Neural-network predictions for real and hypothetical materials (not first-principles results)

Formula & Space group & Case & Functional & Remark & Result \\
\hline
LiTiMoO4 & P4122 & (102) surface & ML-r2SCAN & - & ionization potential 4.1 eV \\
Er2O12W3 & Pba2, orthorhombic & W_Er & ML-r2SCAN with HSE06 band edges & further charges may be stable; 4f levels left out & (+/0) CTL above the VBM 3.7 eV \\